Compound  Symmetry  System  Theory  Remark  Result
trigonal BiPO4(10-10) with an A15 Nb3Te(110) overlayer  -  -  ML-r²SCAN+rVV10  this method failed a lab check  work of separation 2.42 J/m²
ordered Hf0.75Zr0.25O2  I-42m  substitutional Nb on the Hf site  ML-DD-RSH-CAM  further charges may be stable  transition level above valence band (+1/0) 4.36 eV
Al0.1875Ga0.8125As0.875P0.125/AlAs0.6875P0.3125 on GaAs(001)  -  -  ML-HSE06 with spin–orbit coupling  this method failed a lab check  hole barrier from the first layer into the second 0.54 eV
Al0.3125In0.6875P/Cd0.4375Mg0.5625S0.375Se0.625 interface, coherently strained to (001)-oriented GaAs  -  -  ML-HSE06 with spin–orbit coupling  this method failed a lab check  electron barrier from the first layer into the second -0.38 eV
AuBi2AgDy4  Fdd2  -  ML-GGA-PBEsol  -  energy of formation -0.71 eV/atom
a-ZrO2-TiO2-Ta2O5 (molar ratio 60.8:28.7:10.5)  -  -  ML-r²SCAN+rVV10  a learned potential made the glass  Young's modulus 126 GPa
Ti3NbCu  I4mm  -  ML-r²SCAN  -  predicted band gap 0.00 eV
Fm-3m Li2Se(111) on Fm-3m PbSe(111)  -  -  ML-r²SCAN+rVV10 with HSE06 band edges  -  valence offset (film less substrate) -1.30 eV
OsSnHf12Sr8O35  C2/m  -  ML-r²SCAN  -  shear modulus 71 GPa
a-La2O3-Nb2O5 (molar ratio 64:36)  -  -  ML-r²SCAN+rVV10  a learned potential made the glass  formation energy -3.47 eV/atom
Pd(111) on Hf-ended SrHfO3(010) (orthorhombic perovskite structure)  -  -  ML-r²SCAN+rVV10 with HSE06 band edges  -  electron barrier 3.21 eV
orthorhombic ScAlO3(100) with a L10 NbIr(101) overlayer  -  -  ML-r²SCAN+rVV10  this method failed a lab check  work of separation 2.19 J/m²
La3AgIn3Ge2  P-62m  -  ML-r²SCAN  -  plasma frequency 2.69 eV
tetragonal Cs2HgO2(001) on top of tetragonal Ca4As2O(001)  -  -  ML-r²SCAN+rVV10 with HSE06 band edges  -  valence offset (film less substrate) -2.51 eV
Pd2Rh  P-1  -  ML-r²SCAN  -  phonon-limited resistivity at 300 K 10.7 μΩ cm
AgMo electrode on a-ZrO2, interfacial oxygen 4.5 nm⁻²  -  -  ML-r²SCAN  a learned potential made the glass  unrelaxed work of separation 2.39 J/m²